According to ML-r2SCAN+rVV10 with HSE06 band edges, a ferroelectric orthorhombic ZrO2(210)/cubic Rb2S(110) stack has a valence band offset ΔEv (positive if lower in Rb2S) of -1.83 eV.
According to ML-r2SCAN+rVV10 with HSE06 band edges, a tetragonal AlInAs2(112) [zincblende (110)]/cubic Si(110) stack, lattice match 2 has a valence band offset ΔEv (positive if lower in Si) of -0.23 eV.